{"compound": "K2LiPaS4", "space_group": "P2/m", "method": "ML-r2SCAN shifted to the HSE06 gap", "predicted onset above band gap [eV]": 0.279}
{"compound": "ThRhAs", "space_group": "F-43m", "method": "ML-r2SCAN+rVV10 shifted to the HSE06 gap", "predicted onset above band gap [eV]": 0.159}
{"compound": "Sr4ZnCdSbAsN2", "space_group": "P21/m", "method": "ML-r2SCAN+rVV10 shifted to the HSE06 gap", "predicted onset above band gap [eV]": 0.590}
{"compound": "BaAg3Sn2As3S12", "space_group": "P-1", "method": "ML-r2SCAN+rVV10 shifted to the HSE06 gap", "predicted onset above band gap [eV]": 0.226}